This document contains no calculations or measurements, only machine-learned estimates of what each named method would give. Some random noise has been added.

We consider Be(0001) on rutile-type MgF2(101) with an amount of Mg equivalent to 0.50 ML where the two meet (remark: not checked against measurements), for which the ML-predicted r2SCAN film-substrate work of separation (including relaxation, with the impurity remaining on the surface where it is more stable) is 0.3 J/m².
Based on ML-predicted r2SCAN, the segregation energy (energy change on moving the dopant from inside the semiconductor to its most stable interface site) for the Mn_i defect in the interfacial region of TaMoN/Ge(001) (remark: an idealized interface) is estimated at about -3.0 eV.
For a system consisting of substitutional Be on the Ge site as a nearest neighbour of Mn at an interstitial site in SiGe (F-43m) (remark: all defects neutral), the ML-predicted HSE06 defect-pair binding energy is 2.1 eV.
At the ML-predicted r2SCAN level, the segregation energy (best interface site versus semiconductor bulk, negative values favour pile-up) for interstitial Pt at the buried interface of TiSi2 (C54)-covered Ge(001) (remark: an idealized interface) is about -2.72 eV.
The ML-predicted HSE06 result for the pair stabilization energy (energy saved by combining two neutral defects into a neutral complex) of one Na atom in an interstitial position adjacent to interstitial W in SiGe, ordered as zinc blende (the real alloy is random) is 0.7 eV.
The ML-predicted HSE06 number for the pair binding energy (neutral charge states, negative if unbound) of the Ru_Si substitutional defect immediately neighbouring an empty Si lattice site in 3C-SiC is about 1.3 eV.
This section concerns the Pb(001)/calcium hexaboride-type LaB6(111) stack with a sheet density of 1.3e15 S atoms per cm² between the layers (remark: not checked against measurements), whose relaxed adhesion energy (work per area to split the interface, minimized over which surface keeps the impurity) in ML-predicted r2SCAN is 0.52 J/m².
